A fitted model's guesses for materials that may not exist (not first-principles results).

RhCrO₃ (Pnma) by ML-revTPSS → ρ_calc 6.96 g/cc
GaBa₂MgSc₄ (Pm) by ML-r²SCAN → interband imaginary permittivity ε″ at 0.5 eV 50